- AlF5Hg [P2_1/c], (10-4)-oriented surface: ML-r²SCAN estimated electronic band gap of the surface 2.77 eV
- In6O12W [R-3], (01-12)-oriented surface: ML-r²SCAN estimated electronic band gap of the surface 2.03 eV
- I6Rb2Te [P4/mnc], (112)-oriented surface: ML-r2SCAN+rVV10 estimated electronic band gap of the surface 1.63 eV
- La(SeO4)Br [P21/c], (11-2) surface: ML-r²SCAN estimated electronic band gap of the surface 3.48 eV